ML-r2SCAN gives SrTiPdSi2 [I-4m2, no. 119] a colour CIELAB (L*) of 74.8.